Neural-network predictions for possibly hypothetical materials.

compound & space group & system & theory & result \\
\hline
K$_3$Ta$_2$S$_{11}$ & C2/c, no. 15 & at 300 K & ML-r2SCAN+rVV10 & isotopically pure lattice thermal conductivity 0.55 W/(m K) \\
PtHgS$_4$ & C2/m, no. 12 & at 300 K & ML-r2SCAN+rVV10 & isotopically pure lattice thermal conductivity 8.5 W/(m K) \\
SrGdCuSe$_2$S & Cmcm, no. 63 & at 300 K & ML-r²SCAN & isotopically pure lattice thermal conductivity 2.19 W/(m K) \\
MgZn$_2$P$_2$ & P-3m1, no. 164 & temperature: 300 & ML-r²SCAN & r2SCAN-BTE orientationally averaged lattice thermal conductivity at 300 K in the isotopically pure limit 3.4 W/(m K) \\
MgGaSeN & Pca2$_1$, no. 29 & at 300 K & ML-r²SCAN & isotopically pure lattice thermal conductivity 25.6 W/(m K) \\
Ba3ZrO5 & P-4n2 & at 300 K & ML-r2SCAN+U & isotopically pure lattice thermal conductivity 1.30 W/(m K) \\
Ba$_3$HfF$_{10}$ & Cmcm, no. 63 & temperature: 300 & ML-r²SCAN & r2SCAN-BTE orientationally averaged lattice thermal conductivity at 300 K in the isotopically pure limit 0.96 W/(m K) \\
GaSbS$_4$ & I-4, no. 82 & - & ML-r2SCAN+rVV10 & r2SCAN-BTE orientationally averaged lattice thermal conductivity at 300 K in the isotopically pure limit 4.2 W/(m K) \\